Surrogate-model predictions

Compound & Space group & System & Functional & Remark & Result \\
\hline
zirconium silicate & I41/amd, No. 141 & Be substitutional on Zr paired with a Sr substitutional on Zr (Be_Zr–Sr_Zr) & ML-HSE06 & shallow levels aren't counted & transition level above valence band (-1/-2) 1.36 eV \\
monoclinic zirconia & - & I substitutional on O paired with a P substitutional on O (I_O–P_O) & ML-estimated HSE06 & shallow levels aren't counted & transition level above valence band (+8/+6) 1.17 eV \\
wurtzite aluminum nitride & P63mc, No. 186 & Si substitutional on Al paired with a Si substitutional on N (Si_Al–Si_N) & estimated HSE06 & shallow levels aren't counted & transition level above valence band (+4/+2) 0.55 eV \\
wurtzite BeO & P63mc & I on O's site next to a vacancy of Be & estimated HSE06 & shallow levels aren't counted & transition level above valence band (+1/0) 2.79 eV \\